Values estimated by a neural network for real and hypothetical materials (not calculations)

With ML-DFT (r2SCAN), we obtain for Au3Cs3NaO28P8Y in Pm (remark: without LO-TO splitting) a top optical phonon of 1283 cm⁻¹. With ML-DFT (r2SCAN), we obtain for Cu2O4SnSr in I222 (remark: without LO-TO splitting) a top optical phonon of 672 cm⁻¹. Calculations on O4RaTm2 in Cmcm with ML-DFT (r2SCAN) (remark: without LO-TO splitting) yield a top optical phonon of 597 cm⁻¹. Calculations on LaNiO2(O2) in P-1 with ML-r²SCAN+U (remark: without LO-TO splitting) yield a top optical phonon of 881 cm⁻¹. With ML-r²SCAN+rVV10, we obtain for ordered Zn0.5Cd0.5Ag2SnSe4 in P-1 (remark: without LO-TO splitting) a top optical phonon of 238 cm⁻¹. Calculations on Sr2Pd3O3S2 in Pbam with ML-DFT (r2SCAN) (remark: without LO-TO splitting) yield a top optical phonon of 591 cm⁻¹. Calculations on Ni5TiZn2 in I4/mmm with ML-DFT (r2SCAN) (remark: without LO-TO splitting) yield a top optical phonon of 309 cm⁻¹. With ML-r²SCAN+rVV10, we obtain for HfIN in Pmmn (remark: without LO-TO splitting) a top optical phonon of 640 cm⁻¹. With ML-r²SCAN+rVV10, we obtain for Y3HfAl5Se8S3 in C2221 (remark: without LO-TO splitting) a top optical phonon of 469 cm⁻¹. Calculations on BaMn4O24Pu4Ra7 in Fmmm with ML-r²SCAN+U (remark: without LO-TO splitting) yield a top optical phonon of 713 cm⁻¹. With ML-DFT (r2SCAN), we obtain for Hf3N5Ti in P21/m (remark: without LO-TO splitting) a top optical phonon of 728 cm⁻¹. Calculations on Ca3Ga3N5 in P-1 with ML-DFT (r2SCAN) (remark: without LO-TO splitting) yield a top optical phonon of 722 cm⁻¹. Calculations on InO4P in Cmcm with ML-hybrid DFT (HSE06) (remark: without LO-TO splitting) yield a top optical phonon of 1176 cm⁻¹. Calculations on GaGe2NaO6 pyroxene with ML-r²SCANh (remark: without LO-TO splitting) yield a top optical phonon of 924 cm⁻¹. With ML-DFT (r2SCAN), we obtain for Sc2SiO5 in P4322 (remark: without LO-TO splitting) a top optical phonon of 986 cm⁻¹. Calculations on InTh3 in Pm-3m with ML-DFT (r2SCAN) (remark: without LO-TO splitting) yield a top optical phonon of 119 cm⁻¹. With ML-DFT (r2SCAN), we obtain for Ag2N2O4 in P21/c (remark: without LO-TO splitting) a top optical phonon of 1407 cm⁻¹. Calculations on InRh3Se9Tl2 in Immm with ML-r²SCAN+rVV10 (remark: without LO-TO splitting) yield a top optical phonon of 257 cm⁻¹. Calculations on Mg2S7Sb2 in C2/m with ML-r²SCANh (remark: without LO-TO splitting) yield a top optical phonon of 422 cm⁻¹. With ML-r²SCANh, we obtain for CaO5TaY in P21 (remark: without LO-TO splitting) a top optical phonon of 853 cm⁻¹. Calculations on BaCaORa2Sb2 in I-4 with ML-r²SCAN+rVV10 (remark: without LO-TO splitting) yield a top optical phonon of 281 cm⁻¹. Calculations on AlH4K in P4/mmm with ML-DFT (r2SCAN) (remark: without LO-TO splitting) yield a top optical phonon of 1826 cm⁻¹. With ML-DFT (r2SCAN), we obtain for Al3B4LaO12 in R32 (remark: without LO-TO splitting) a top optical phonon of 1353 cm⁻¹. With ML-DFT (r2SCAN), we obtain for NbO4Sc in P2/c (remark: without LO-TO splitting) a top optical phonon of 809 cm⁻¹. Calculations on Rb2Se2 in P-62m with ML-r²SCAN+rVV10 (remark: without LO-TO splitting) yield a top optical phonon of 254 cm⁻¹. With ML-DFT (r2SCAN), we obtain for DyO4Pa in I41/amd (remark: without LO-TO splitting) a top optical phonon of 624 cm⁻¹. With ML-DFT (r2SCAN), we obtain for AlCaIn3N4 in Amm2 (remark: without LO-TO splitting) a top optical phonon of 713 cm⁻¹. Calculations on Sn(SiO3)2 in P21/c with ML-DFT (r2SCAN) (remark: without LO-TO splitting) yield a top optical phonon of 1126 cm⁻¹. Calculations on Hf3Te3W2O16 in P21 with ML-r²SCANh (remark: without LO-TO splitting) yield a top optical phonon of 920 cm⁻¹. With ML-r²SCAN+rVV10, we obtain for Ge2MoS7 in P2 (remark: without LO-TO splitting) a top optical phonon of 494 cm⁻¹. With ML-DFT (r2SCAN), we obtain for InO4Ta in C2/c (remark: without LO-TO splitting) a top optical phonon of 825 cm⁻¹. Calculations on Ag2BaS3SeSn in P1 with ML-r²SCAN+rVV10 (remark: without LO-TO splitting) yield a top optical phonon of 353 cm⁻¹.